Estimates, from a fitted model

# ML-estimated band gap [eV]; ML-estimated static dielectric constant
Ca0.83Pb0.17GeTeO6: 4.2 11
NiZn(GeN2)2: 2.5 11
C2/c Lu2S11Te4: 1.5 18
Mo0.8Sn0.2O0.28Se1.72: 0.8 14
MnSbS2I: 1.7 33
trigonal Na2Mg2Ge2O7 (P-31m, #162): 5.0 7.3
CeS1.98Se0.02: 1.8 17
Fe7S4Se4: 0.72 15
ZnMn2(AsO4)2: 3.4 10
tetragonal Ge0.85Sn0.15S2 (P4_2/nmc, #137): 2.7 9
MnP4H6N2Cl6: 3.2 5.5
Fe3GeS5: 0.9 15
I2O7: 3.1 7.6
CdInAgGe3Se9: 1.7 12
Cu3AsO0.1S3.9: 1.3 13
AsHO3: 5.0 7.8
Sr3CdIrS6: 1.7 12
Bi2Te1.7Se1.3: 0.23 100
K2Pt0.03Pd0.97C2: 2.5 10
K3ZnB3S7: 3.4 6.7
In0.97Al0.03Sb: 0.26 17
BaFe2Te4: 0.21 18
TlZnO2: 1.9 17
Rb2Ca2TiGe7O19: 3.9 12
Cu2GeS2.5Se0.5: 1.5 13
Na0.92Ag1.08ZnSnTe4: 0.69 13
Tb0.85Ta0.15ZnPS: 1.3 18
NaGe0.06Si1.94P3: 1.9 13
Mo0.95Ru0.05O2: 1.0 20
EuErCuSe3: 1.8 14
rhombohedral InCl3 (R-3, #148): 5.0 6.3
Cu2CdGeS2.85Se1.15: 1.8 11